- glassy SnGeGaOx (Sn:Ge:Ga = 58:27:15): ML-r2SCAN+rVV10 (remark: a learned potential made the glass) energy of formation ΔEf -1.74 eV atom⁻¹
- Y2MnCo2Si5 (C2/c): ML-r2SCAN shear modulus 92 GPa
- Ba6NiPd2 (C2/m): ML-PBEsol compression modulus 13.0 GPa
- GdBiO3 (R3c): ML-HSE06 estimated band gap 4.28 eV